# Properties predicted by machine learning for real and hypothetical materials (not simulated directly)

Q: What does ML-DFT (r2SCAN) give for cubic YCo2(100) surface (Fd-3m)?
A: The work function is 3.22 eV.